Surrogate-model predictions

crystal; symmetry; case; method; remark; result
monoclinic HfO2; -; S on O's site next to interstitial Be; estimated HSE06; shallow levels aren't counted; (0/-2) level measured from the valence band maximum 5.41 eV
beta-Ga2O3; C2/m; Re_Ga-Ti_Ga pair; estimated HSE06; -; equilibrium binding energy at mid-gap -0.66 eV